Neural-network predictions for materials that may not exist (not first-principles results)

With ML-DFT (r2SCAN), we obtain for orthorhombic In₂GaFe₃ (#47) a 66 component of the elastic stiffness tensor in Voigt notation of 65.6 GPa.